A fitted model's guesses for possibly hypothetical materials.

Crystal, Space group, Theory, Daylight through a 10 nm film [%]
Sr-Sn compound Sr₅Sn, "Cmmm, #65", ML-DFT-r2SCAN, 42.3